Estimates, from a fitted model

# ML-estimated c lattice parameter [angstroms]
SmGeIr (P4/nmm) | 5.46
Sb3Pb5ClO9 (P63/m, No. 176) | 7.43
Nb2AsB0.07C0.93 (P63/mmc, No. 194) | 12.04
ClLaO4Ru2 (P4/mmm, No. 123) | 7.12
Zr5Ge2.67Ru0.33 (P63/mcm, No. 193) | 5.52
KBeAs (P63/mmc) | 8.98
Cr3ZrSb5 (P63/mcm) | 6.36
EuMn2Bi2 (I4/mmm) | 9.50